Surrogate-model predictions

crystal  space group  system  method  result
rutile GeO2  P42/mnm  C on O's site next to Mg on Ge's site  estimated hybrid DFT (HSE06)  binding energy (positive if they attract) (C_O(-1) + Mg_Ge(-2) → C_O–Mg_Ge(-3)) -1.55 eV
bulk 2H-tungsten disulfide  P63/mmc, hexagonal  interstitial vanadium diffusion, q=+3  surrogate DFT (r2SCAN)  migration barrier 1.42 eV
4H-silicon carbide  P63mc, hexagonal  interstitial phosphorus (P_i) diffusion, q=+1  ML-hybrid DFT (HSE06)  migration barrier 1.62 eV
aluminum nitride (AlN)  -  magnesium-tin pair (MgAl–SnAl)  ML-hybrid DFT (HSE06)  binding energy (positive if they attract) (Mg_Al(-1) + Sn_Al(+1) → Mg_Al–Sn_Al(0)) 0.56 eV